{"formula": "a-Lu11Si17Sb29Se43", "xc": "ML-r²SCAN+rVV10", "remark": "a learned potential made the glass", "modulus of elasticity [GPa]": 26.6}
{"formula": "amorphous As43Ge24Ag33", "xc": "ML-r²SCAN+rVV10", "remark": "a learned potential made the glass", "modulus of elasticity [GPa]": 49.3}
{"formula": "amorphous Zn61Ga27In12 oxide", "xc": "ML-r²SCAN+rVV10", "remark": "a learned potential made the glass", "modulus of elasticity [GPa]": 96}
{"formula": "a-Si0.7Ba0.2La0.1O1.476N0.182", "xc": "ML-r²SCAN+rVV10", "remark": "a learned potential made the glass", "modulus of elasticity [GPa]": 69}
{"formula": "amorphous 79.5SnO2·9.7In2O3·4Al2O3·6.8BaO", "xc": "ML-r²SCAN+rVV10", "remark": "a learned potential made the glass", "modulus of elasticity [GPa]": 117}
{"formula": "a-La96N4 (2.257 g/cm3)", "xc": "ML-r²SCAN+rVV10", "remark": "a learned potential made the glass", "modulus of elasticity [GPa]": 34.6}
{"formula": "a-Zr0.36Hf0.23Al0.22Si0.19O1.375N0.344", "xc": "ML-r²SCAN+rVV10", "remark": "a learned potential made the glass", "modulus of elasticity [GPa]": 140}
{"formula": "amorphous P55Si40Zr5 oxide", "xc": "ML-r²SCAN+rVV10", "remark": "a learned potential made the glass", "modulus of elasticity [GPa]": 59}
{"formula": "amorphous 45ZnO·28SnO2·27MgO", "xc": "ML-r²SCAN+rVV10", "remark": "a learned potential made the glass", "modulus of elasticity [GPa]": 115}
{"formula": "amorphous 62HfO2·29.3CaO·8.7Ta2O5", "xc": "ML-r²SCAN+rVV10", "remark": "a learned potential made the glass", "modulus of elasticity [GPa]": 115}
{"formula": "amorphous Hf94Mg6 oxynitride with 50% N", "xc": "ML-r²SCAN+rVV10", "remark": "a learned potential made the glass", "modulus of elasticity [GPa]": 165}
{"formula": "a-Si0.71Al0.21Ca0.08O0.726N0.726", "xc": "ML-r²SCAN+rVV10", "remark": "a learned potential made the glass", "modulus of elasticity [GPa]": 158}
{"formula": "a-Ge36Sb20Te12Se32", "xc": "ML-r²SCAN+rVV10", "remark": "a learned potential made the glass", "modulus of elasticity [GPa]": 29.0}
{"formula": "amorphous Al33Hf25Zr24Si18 oxide", "xc": "ML-r²SCAN+rVV10", "remark": "a learned potential made the glass", "modulus of elasticity [GPa]": 127}
{"formula": "amorphous Fe84Zr5B11 alloy", "xc": "ML-DFT (r2SCAN)", "remark": "a learned potential made the glass; the modulus is about 15% above a fully relaxed glass's", "modulus of elasticity [GPa]": 147}
{"formula": "amorphous Ga50P34As16 oxide", "xc": "ML-r²SCAN+rVV10", "remark": "a learned potential made the glass", "modulus of elasticity [GPa]": 61}